Rough figures, taken from calculations and perturbed at random

When the +1 state of mobile interstitial W in Si [Fd-3m] (diamond-cubic, unpaired electrons: 1) is calculated with approximate r2SCAN (remark: If the spin changes on the way, to 3 unpaired electrons, the barrier in r2SCAN could be as low as 2.05 eV; If the spin changes on the way, to 3 unpaired electrons, the barrier in HSE06 could be as low as 1.92 eV), the migration barrier (in all three dimensions) is 2.19 eV.

We ran approximate HSE06 on substitutional Al on the Si sublattice next to N substituting for C in 4H-SiC and found that its energy gain upon Al_Si(-1) + N_C(+1) → Al_Si–N_C(0) is 1.21 eV.

We ran approximate HSE06 on a Sc_Hf substitution beside Nb substituting for Hf in monoclinic HfO2 and found that its complex binding energy for total charge -2 is -0.09 eV.

We ran approximate HSE06 on C on O's site next to interstitial K in α-quartz SiO2 (remark: C_O–K_i(+2) may not be converged) and found that its binding energy (positive if they attract) (C_O(+1) + K_i(+1) → C_O–K_i(+2)) is 0.4 eV.

When the nearest-neighbour configuration of the Ga_As substitutional defect and a vacancy on the As sublattice in ZB GaAs is calculated with approximate HSE06 (remark: Ga_As–v_As(-3) can rearrange into a lower defect; Ga_As–v_As can rearrange into a lower defect), the ε(-1/-3) referenced to the valence band edge is 1.25 eV.

When a F_O substitution paired with Zr at an Y site in C-type Y2O3 is calculated with approximate HSE06, the defect-pair binding energy for F_O(+1) + Zr_Y(+1) → F_O–Zr_Y(+2) is -0.24 eV.

We ran approximate HSE06 on a complex of Se at a P site and Sn in place of one In atom in zinc-blende InP and found that its binding energy for all-neutral constituents is -0.67 eV.

We ran approximate r2SCAN on vacancy-assisted Cl on O sites (with V_O), q = +1 in monoclinic ZrO2 (remark: At the highest saddle the closed shell isn't the lowest electronic state) and found that its migration enthalpy (within the (1 0 0) plane) is 2.36 eV.

We ran approximate HSE06 on a complex of one Y atom in place of a host Sn atom and N on the O sublattice at nearest-neighbour separation in α-SnO [P4/nmm] (remark: N_O–Y_Sn(0) has rearranged away from the named sites) and found that its neutral-state association energy is 0.97 eV.

We ran approximate HSE06 on Al on the Ti site in rutile (TiO2) (remark: sensitive to the host's soft mode) and found that its E_C − ε(0/-1) is 3.14 eV.

When Mg substituting for Al in the first coordination shell of F substituting for O in rhombohedral LaAlO3 is calculated with approximate HSE06, the neutral-state association energy is 5.2 eV.

We ran approximate HSE06 on the Sn-on-In substitution immediately neighbouring one C atom in place of a host O atom in bixbyite In2O3 [Ia-3] and found that its fixed-charge binding energy (q = 0) is 0.4 eV.

We ran approximate HSE06 on vacancy-mediated F_O (V_O partner) in the +1 charge state in wurtzite ZnO and found that its migration enthalpy (within the (0 0 1) plane) is 2.42 eV.

When the first-neighbour pair formed by Cl occupying one O site and one Zr atom in place of a host Al atom in α-Al2O3 is calculated with approximate HSE06, the charge transition level (+2/+1) below the conduction band minimum is 2.42 eV.

When a complex of a Li atom occupying a Ga site and substitutional O on the N sublattice in α-GaN is calculated with approximate HSE06, the binding energy for E_F pinned at the valence band's top is 1.02 eV.

When C on the B sublattice directly beside C substituting for B in BN [F-43m] is calculated with approximate HSE06, the binding energy (positive if they attract) (C_B(0) + C_B(+1) → C_B–C_B(+1)) is 0.75 eV.

We ran approximate HSE06 on a vacancy on the Sn sublattice paired with F at a site normally held by O at nearest-neighbour distance in rutile SnO2 [P42/mnm] (remark: F_O–v_Sn can rearrange into a lower defect; v_Sn(-4) may not be converged; v_Sn can rearrange into a lower defect) and found that its binding energy (positive if they attract) (F_O(+1) + v_Sn(-4) → F_O–v_Sn(-3)) is 2.46 eV.

We ran approximate HSE06 on the nearest-neighbour configuration of one F atom in place of a host O atom and one F atom in an interstitial position in InGaZnO4 [P2/m] (an ordered alloy) (remark: F_i can rearrange into a lower defect) and found that its binding energy of the +1 complex is 0.41 eV.

When F on O's site next to Ga on Hf's site in HfZrO4 [Pc] (an ordered alloy) is calculated with approximate HSE06, the neutral binding energy is 4.47 eV.

We ran approximate HSE06 on C substituting for N in 2H-AlN and found that its (0/-1) level measured from the valence band maximum is 2.12 eV.